Machine-learning estimates, not calculations

Compound, Theory, Remark, Result
trigonal Te(10-10)/cubic Ge(111) interface, ML-r²SCAN+rVV10, -, work per unit area to separate the interface into two free surfaces 0.84 J/m^2
Fm-3m TiC(100) on Fm-3m Al(100), ML-r²SCAN+rVV10, -, work per unit area to separate the interface into two free surfaces 2.41 J/m^2
Pnnm CaCl2(100) on Fm-3m PbSe(100), ML-r²SCAN+rVV10, -, work per unit area to separate the interface into two free surfaces 0.37 J/m^2
Im-3m Na(100) on P4/nmm SmSF(001), ML-r²SCAN+rVV10, this method failed a lab check: work of separation, work per unit area to separate the interface into two free surfaces 0.77 J/m^2
hexagonal Ru7B3(0001)/monoclinic NbSb2(10-1) interface, ML-r²SCAN+rVV10, -, work per unit area to separate the interface into two free surfaces 2.87 J/m^2
C-terminated ζ-Fe2N-type W2C(110) with an Y(0001) overlayer, ML-r²SCAN+rVV10, "this method has passed no lab check, and failed one on pairs that react", reversible work per unit area to separate the interface into two free surfaces 3.89 J/m^2
P4/mmm NbIr(101) on I4/mcm CuAl2(211), ML-r²SCAN+rVV10, -, work per unit area to separate the interface into two free surfaces 3.84 J/m^2
cubic Laves phase PrPt2(100)/L12 NbRh3(100) interface, ML-r²SCAN+rVV10, -, work per unit area to separate the interface into two free surfaces 4.16 J/m^2